Estimates, from a fitted model

# ML-estimated Debye temperature [kelvin]; ML-estimated modulus of compression [gigapascals]; ML-estimated melting point [K]; ML-estimated Young's modulus [GPa]
Bi2Pr6Mn: 170, 48.0, 1400, 58
GdHf10Al2Sn7: 270, 112, 1900, 152
KBa3Sb4O12: 430, 125, 1600, 167
P9H8S: 270, 12.8, 420, 20.5
ZnTiRu2Sb2: 320, 135, 1500, 168
Hf3Cu4: 290, 130, 1400, 147
La3Zr4: 190, 49.3, 1300, 55
B2MoO6: 400, 31.3, 900, 63
TmNb: 210, 85, 1800, 88
La0.95Ga0.05ScO3: 530, 170, 2500, 218
TiNbRh: 360, 196, 1900, 204
Mg2In2Se5: 210, 38.8, 1300, 44.6
GdNb3V6Zn: 300, 135, 1600, 121
La3Mg4Pt3: 200, 68, 1300, 65
LuInFe4: 320, 122, 1600, 151
Fe0.51Zn1.49: 360, 105, 1100, 138
Eu3Rh4Si13: 380, 118, 1500, 165
CsSb2: 130, 15.9, 940, 21.8
SrAu2.5Ge1.5: 180, 80, 1100, 67
CaMg4Mn2Zn2Sb6: 240, 42.8, 1200, 60
GaFeMoO6: 400, 82, 1300, 95
InBBi2: 160, 55, 640, 53
Ni0.8Pd0.2: 400, 183, 1600, 197
Te0.63AsSe1.37: 170, 21.8, 620, 29.3